Neural-network predictions for possibly hypothetical materials

ML-r2SCAN+U run on MnCrTaO6 [P42nm] finished: elastic constant C66 = 231.9 GPa
ML-r2SCAN+U run on Cr₂Nb₄O₉ [#6] finished: theoretical minimum κL = 1.57 W m-1 K-1
ML-r2SCAN+rVV10 run on MnNb5Te9S [P4mm] finished: cohesive energy including spin-orbit coupling = 4.37 eV atom⁻¹
ML-r2SCAN meta-GGA run on BaInPb [P63/mmc] finished: spectral extent of optical hyperbolicity = 0.000 eV
ML-r2SCAN meta-GGA run on Bi₂Hf₇Mo₇PdPt₇ [#65] finished: fraction of incident sunlight absorbed by an opaque specimen = 44.8 %
ML-r2SCAN meta-GGA run on K₃LuO₉Si₃ [#31] finished: elastic constant C12 = 33 GPa
ML-r2SCAN+rVV10 run on CuLuSSe₂Sr [#71] finished: maximum phonon frequency = 307 1/cm
ML-r2SCAN+rVV10 run on AgTe₂Y [#10] finished: maximum phonon frequency = 195 1/cm